Machine-learning estimates, not calculations

compound, symmetry, case, method, remark, result
fluorite-type CoSi₂, Fm-3m, silicon-vacancy-assisted migration of silicon-site silver, ML-r²SCAN, -, migration barrier 1.79 eV
2H-MoS2, P63/mmc, Al on Mo's site next to Ti on Mo's site, ML-predicted HSE06, -, "pair binding energy (neutral defects, positive = bound) 0.2 eV"
monoclinic HfO₂, -, nearest-neighbor Cᵢ–Sn_Hf pair, estimated HSE06, -, "pair binding energy (Sn_Hf⁰ + Cᵢ⁺⁴ → (Sn_Hf–Cᵢ)⁺⁴, positive = bound) 0.13 eV"
cubic Y₂O₃, Ia-3, nearest-neighbor P_Y–N_O pair, estimated HSE06, -, "pair binding energy (N_O⁻¹ + P_Y⁺² → (N_O–P_Y)⁺¹, positive = bound) 1.85 eV"
quartz-type GeO₂, -, nearest-neighbor Zr_Ge–N_O pair, estimated HSE06, -, "pair binding energy (Fermi energy at mid-gap, positive = bound) -0.33 eV"
monoclinic HfZrO₄, Pc, "nearest-neighbor Li_Hf–Cd_Zr pair, an ordered alloy", surrogate HSE06, shallow levels aren't counted, (-1/-2) thermodynamic transition level above the valence band edge 1.47 eV
zinc-blende AlAs, F-43m, vacancy of Al next to interstitial Na, ML-predicted HSE06, -, "pair binding energy (v_Al⁻³ + Naᵢ⁺¹ → (v_Al–Naᵢ)⁻², positive = bound) 1.87 eV"
monoclinic ZrO₂, -, nearest-neighbor Ti_Zr–Cd_Zr pair, ML-estimated HSE06, shallow levels aren't counted, (-1/-2) thermodynamic transition level above the valence band edge 1.19 eV
rutile (TiO₂), -, nearest-neighbor Cᵢ–Mo_Ti pair, ML-predicted HSE06, shallow levels aren't counted, (+6/+4) thermodynamic transition level above the valence band edge 2.03 eV
wurtzite GaN, P6₃mc, "nitrogen-vacancy-assisted migration of nitrogen-site chlorine, q = +3", ML-HSE06, -, migration barrier 4.02 eV
monoclinic InGaZnO₄, P2/m, "nearest-neighbor v_In–Ca_Zn pair, an ordered alloy", ML-HSE06, -, "pair binding energy (Ca_Zn⁰ + v_In⁻² → (Ca_Zn–v_In)⁻², positive = bound) 0.27 eV"
wurtzite AlN, P6₃mc, "nitrogen-vacancy-assisted migration of nitrogen-site sulfur, q = 0", ML-predicted r²SCAN, -, migration barrier 5.16 eV
zinc-blende GaSb, F-43m, "gallium-vacancy-assisted migration of gallium-site hafnium, q = -2", ML-r²SCAN, -, migration barrier 1.91 eV
HfSiO4, I41/amd, N on O's site next to W on Hf's site, ML-HSE06, shallow levels aren't counted, (+3/+2) thermodynamic transition level below the conduction band edge 6.56 eV
rhombohedral LaAlO₃, R-3c, "diffusion of interstitial molybdenum, q = +2", ML-HSE06, -, migration barrier 1.66 eV
zinc-blende ZnSe, F-43m, "selenium-vacancy-assisted migration of selenium-site gallium, q = +3", surrogate r²SCAN, -, migration barrier 1.58 eV